Estimates, from a fitted model

ML-estimated energy of formation [eV atom⁻¹]:
CCe, -0.47
Hf3O8, -3.2
Cu4Zr3, -0.15
TiSi3, -0.45
Al0.41LaNi4.59, -0.31
V2Co10Dy, -0.12
Re3Sb4, 0.03
Sn3Fe5, -0.03
Hg3Mn, -0.01
Sn3V5 (space group I4/mcm, #140), -0.18
Be3MoN4, -0.9
DyTl2, -0.41
Au0.96Co0.04, 0.05
Si4Se3, -0.33
Ba3H4Pt2O9, -1.7
Mg3.5Sn0.5, -0.10